Estimated by a model fitted to DFT

At the ML-r2SCAN+rVV10 level, hexagonal MnAs (101̄0) on a tetragonal BaSrTi₂O₆ (110) [perovskite (100)] substrate (remark: this method failed a lab check: work of separation) shows a work of separation W_sep of 0.68 J/m^2.

According to ML-r2SCAN+rVV10, orthorhombic Cu₃Sn (021) on a hexagonal HfB₂ (101̄1) substrate has a work of separation W_sep of 2.84 J/m^2.

According to ML-r2SCAN+rVV10, cubic V₃Si (100) on a cubic CdTe (100) substrate (remark: this method failed a lab check: work of separation) has a work of separation W_sep of 1.99 J/m^2.

At the ML-r2SCAN+rVV10 level, hexagonal BaAg₅ (112̄1) on a tetragonal CaO₂ (001) substrate (remark: this method failed a lab check: work of separation) shows a work of separation W_sep of 0.98 J/m^2.

At the ML-r2SCAN+rVV10 level, bcc W (110) on a cubic SrMnO₃ (110) substrate (remark: this method failed a lab check: work of separation) shows a work of separation W_sep of 3.02 J/m^2.

According to ML-r2SCAN+rVV10, tetragonal Bi₂O₂Se (101) on an orthorhombic BaSi₂O₅ (100) substrate has a work of separation W_sep of 0.5 J/m^2.

At the ML-r2SCAN+rVV10 level, rock-salt KI (110) on a zinc-blende BeTe (110) substrate shows a work of separation W_sep of 0.19 J/m^2.

According to ML-r2SCAN+rVV10, P4/mmm SrNb4O6(001) on Pm-3m Pd3Sn(100) has a work of separation W_sep of 1.92 J/m^2.

At the ML-r2SCAN+rVV10 level, MoSi2-type OsAl₂ (110) on an orthorhombic AlInN₂ (100) [wurtzite (11-20)] substrate shows a work of separation W_sep of 2.32 J/m^2.

At the ML-r2SCAN+rVV10 level, P4132 Ta3Al2C(100) on I41md TaP(001) shows a work of separation W_sep of 4.63 J/m^2.

According to ML-r2SCAN+rVV10, L12 VIr₃ (111) on an α-Pa (110) substrate has a work of separation W_sep of 5.18 J/m^2.

At the ML-r2SCAN+rVV10 level, orthorhombic Pd₃S (111) on a cubic TiC (100) substrate shows a work of separation W_sep of 2.41 J/m^2.

According to ML-r2SCAN+rVV10, tetragonal Ti₅Te₄ (110) on a cubic LiCl (100) substrate (remark: this method failed a lab check: work of separation) has a work of separation W_sep of 0.4 J/m^2.

At the ML-r2SCAN+rVV10 level, tetragonal Ni₂B (110) on a cubic Ni₃Ge (110) substrate shows a work of separation W_sep of 5.31 J/m^2.

According to ML-r2SCAN+rVV10, P-31c Ti3O(10-10) on R-3c AlF3(01-12) (remark: this method failed a lab check: work of separation) has a work of separation W_sep of 1.06 J/m^2.

At the ML-r2SCAN+rVV10 level, hexagonal Ti₂AlC (0001) on a β-BeO₂H₂ (101) substrate (remark: this method failed a lab check: work of separation) shows a work of separation W_sep of 1.7 J/m^2.

At the ML-r2SCAN+rVV10 level, hexagonal Co (0001) on a rhombohedral AgScO₂ (011̄2) substrate (remark: this method failed a lab check: work of separation) shows a work of separation W_sep of 1.55 J/m^2.

According to ML-r2SCAN+rVV10, orthorhombic ZrPtGe (001) on a cubic Ge (100) substrate (remark: this method failed a lab check: work of separation) has a work of separation W_sep of 2.73 J/m^2.

At the ML-r2SCAN+rVV10 level, orthorhombic CuSbS₂ (001) on a hexagonal AlN (0001)B substrate shows a work of separation W_sep of 1.56 J/m^2.

At the ML-r2SCAN+rVV10 level, cubic TbHg (100) on a rhombohedral RbSmO₂ (101̄4) substrate (remark: this method failed a lab check: work of separation) shows a work of separation W_sep of 1.54 J/m^2.

According to ML-r2SCAN+rVV10, InTaO₄ (010) (wolframite type) covered by Mg (0001) (remark: this method failed a lab check: a work of adhesion's change between two substrates) has a work of separation W_sep of 1.83 J/m^2.

At the ML-r2SCAN+rVV10 level, hexagonal Nb₂GaC (0001) on an AlB2-type YSi₂ (112̄0) substrate shows a work of separation W_sep of 3.51 J/m^2.

At the ML-r2SCAN+rVV10 level, L10 MnPt (110) on a tetragonal HfH₂ (101) substrate shows a work of separation W_sep of 3.05 J/m^2.

According to ML-r2SCAN+rVV10, cubic TiN (100) on a L12 ThRh₃ (100) substrate has a work of separation W_sep of 3.95 J/m^2.

According to ML-r2SCAN+rVV10, P6/mmm LaZn5(0001) on Pa-3 RuTe2(111) (remark: this method failed a lab check: work of separation) has a work of separation W_sep of 1.96 J/m^2.

According to ML-r2SCAN+rVV10, tetragonal LaOBr (001) on a cubic CsPbBr₃ (100) substrate has a work of separation W_sep of 0.31 J/m^2.

According to ML-r2SCAN+rVV10, cubic YH₂ (110) on a 1:2 ordered perovskite Ba₃MgNb₂O₉ (112̄0) substrate (remark: this method failed a lab check: work of separation) has a work of separation W_sep of 1.54 J/m^2.

According to ML-r2SCAN+rVV10, hexagonal Cr₂AlC (0001) on a tetragonal BaSe₃ (100) substrate (remark: this method failed a lab check: work of separation) has a work of separation W_sep of 3.35 J/m^2.

At the ML-r2SCAN+rVV10 level, tetragonal MoSi₂ (110) on a cubic TiRu (100) substrate shows a work of separation W_sep of 4.6 J/m^2.

According to ML-r2SCAN+rVV10, CsCl-type TmTl (111) on a hexagonal ZrB₂ (101̄1) substrate has a work of separation W_sep of 2.51 J/m^2.

According to ML-r2SCAN+rVV10, tetragonal Nb₃Si (100) on a rhombohedral HgIn (011̄2) substrate has a work of separation W_sep of 2.27 J/m^2.

At the ML-r2SCAN+rVV10 level, trigonal PtSe₂ (0001) on a cubic Ir (111) substrate shows a work of separation W_sep of 1.66 J/m^2.